Output of a DFT surrogate for possibly hypothetical materials (not simulated directly):

| Crystal | Method | Remark | Work of separation [J/m²] |
|---|---|---|---|
| Fm-3m Ar(100) on P63mc AlN(10-10) | ML-r2SCAN+rVV10 | this method failed a lab check | 0.2 |
| SnS2 (0001) [P-3m1] on a ZrO2 (110) [Fm-3m] substrate | ML-r2SCAN+rVV10 | this method failed a lab check | 0.5 |
| ScAl3 (110) [Pm-3m] on a Ti5Si4 (001) [P4_12_12] substrate | ML-r2SCAN+rVV10 | this method failed a lab check | 3.0 |
| Pm-3m BaSnO3(100) on P42/mnm GeO2(100) | ML-r2SCAN+rVV10 | this method failed a lab check | 1.2 |
| PtIn2 (110) [Fm-3m] on a Gd2O3 (110) [Ia-3] substrate | ML-r2SCAN+rVV10 | this method failed a lab check | 0.9 |
| Fd-3m La2Zr2O7(110) on Ima2 Ca2Al2O5(010) | ML-r2SCAN+rVV10 | this method failed a lab check | 1.3 |
| I4/mcm W5Si3(100) on Fm-3m ScB12(110) | ML-r2SCAN+rVV10 | this method failed a lab check | 3.4 |
| Cs2GeF6 (110) [Fm-3m] on a BaS (100) [Fm-3m] substrate | ML-r2SCAN+rVV10 | this method failed a lab check | 0.3 |
| TiRu (111) [Pm-3m] on a BaS3 (100) [P-42_1m] substrate | ML-r2SCAN+rVV10 | this method failed a lab check | 3.8 |
| Fd-3m YPt2(110) on F-43m GaN(110) | ML-r2SCAN+rVV10 | this method failed a lab check | 2.4 |
| Fe3Al (110) [Fm-3m] on a SrTa2O6 (101) [Pnma] substrate | ML-r2SCAN+rVV10 | this method failed a lab check | 1.0 |
| GdAlO3 (100) [Pnma] on a Co2FeGa (100) [Fm-3m] substrate | ML-r2SCAN+rVV10 | this method failed a lab check | 2.1 |